These calculated values have been blurred a little, so none is exact

ordered Hf₀.₅Zr₀.₅O₂ (Pc, no. 7), substitutional W impurity at the Hf site next to a substitutional La impurity at the Zr site, an ordered alloy; approximate HSE06 hybrid DFT (remark: some electrons of La_Zr–W_Hf(-4) may be the host's own; some electrons of La_Zr–W_Hf(-5) may be the host's own; La_Zr–W_Hf(-5) may not be converged); transition level above valence band (-4/-5): 5.72 eV
alpha-quartz silica, substitutional N impurity at the O site next to a substitutional Al impurity at the Si site; approximate HSE06 hybrid DFT (remark: the host may rearrange around Al_Si–N_O(+2)); transition level above valence band (+2/+1): 0.88 eV
zinc-blende gallium arsenide (F4̄3m, no. 216), substitutional Sn impurity at the Ga site next to antisite Ga on the As sublattice; approximate HSE06 hybrid DFT (remark: Ga_As–Sn_Ga(0) can rearrange into a lower defect; Ga_As–Sn_Ga(-1) can rearrange into a lower defect); transition level above valence band (0/-1): 0.11 eV
monoclinic hafnium oxide, N interstitial defect next to a substitutional Ta impurity at the Hf site; approximate HSE06 hybrid DFT (remark: Ta_Hf–N_i can rearrange into a lower defect); transition level above valence band (+3/+2): 1.59 eV